Output of a DFT surrogate (not calculations)

| crystal | theory | remark | conduction band discontinuity (insulator minus the semiconductor) [eV] |
|---|---|---|---|
| film of a-ZnO on Ge7Sn | ML-r2SCAN with hybrid band edges | a learned potential made the glass; this method failed a lab check | 0.5 |